Rough figures, taken from calculations and perturbed at random

Cd on Ga's site next to interstitial F in hexagonal GaN was studied in approximate HSE06 (remark: Cd_Ga–F_i can rearrange into a lower defect; F_i can rearrange into a lower defect), where its binding energy when E_F lies at the conduction band's bottom equals -0.68 eV.
Sn in place of one In atom next to Zn on the In site in cubic In2O3 was studied in approximate HSE06, where its binding energy (positive if they attract) (between neutral defects) equals 2.07 eV.
Within approximate HSE06, the Hf_Ga substitutional defect adjacent to Sn substituting for Ga in β-Ga2O3 (C2/m) is found to have a binding energy, neutral complex from neutral partners of 0.15 eV.
The H_i defect directly beside In on the Zn sublattice in wurtzite ZnO was studied in approximate HSE06, where its binding energy (positive if they attract) (In_Zn(+1) + H_i(+1) → In_Zn–H_i(+2)) equals -0.35 eV.
S replacing a Si atom paired with an extra, interstitial F atom in diamond cubic Si was studied in approximate HSE06, where its charge-conserving binding energy for S_Si(+1) + F_i(-1) → S_Si–F_i(0) equals 1.68 eV.
Interstitial H as a nearest neighbour of N substituting for C in 4H-SiC (P63mc) was studied in approximate HSE06, where its complex binding energy with E_F at mid-gap equals 0 eV.
Within approximate HSE06, a complex of a single P vacancy and a single Si atom replacing In at nearest-neighbour separation in zinc-blende InP is found to have a binding energy of the pair in charge state 0 of -0.08 eV.
An O interstitial beside an Al atom occupying a Si site in β-Si3N4 was studied in approximate HSE06, where its Fermi-level-dependent binding energy at the valence band's top equals 0.35 eV.
The nearest-neighbour configuration of substitutional C on the O site and C on the O sublattice in monoclinic HfO2 (P21/c) was studied in approximate HSE06 (remark: C_O–C_O(+4) has rearranged away from the named sites; a level of C_O–C_O may be missing), where its binding energy of the +4 complex equals 4.5 eV.
Within approximate HSE06, the Ti_Hf substitutional defect paired with one Al atom in place of a host Zr atom at nearest-neighbour distance in HfZrO4 (Pc) (an ordered alloy) is found to have a complex binding energy for total charge -1 of -0.02 eV.
Within approximate HSE06, the Cl_O-Mg_Zr pair in monoclinic ZrO2 (P21/c) (remark: the host may rearrange around Cl_O–Mg_Zr(+1)) is found to have a stabilization energy of the pair in Cl_O(+1) + Mg_Zr(0) → Cl_O–Mg_Zr(+1) of 1.28 eV.
Within approximate HSE06, the W_In-V_Ga pair in crystalline InGaZnO4, with Ga and Zn ordered in rows (remark: W_In–v_Ga(0) can rearrange into a lower defect; W_In–v_Ga can rearrange into a lower defect; W_In(+3) may not be converged; v_Ga can rearrange into a lower defect) is found to have a binding energy of the 0 complex of 3.24 eV.
C on Si's site next to a vacancy of Si in SiGe, ordered as zinc blende (the real alloy is random) was studied in approximate HSE06 (remark: C_Si–v_Si(0) can rearrange into a lower defect; C_Si–v_Si can rearrange into a lower defect; C_Si(0) can rearrange into a lower defect), where its charge-neutral pair binding energy equals 0.15 eV.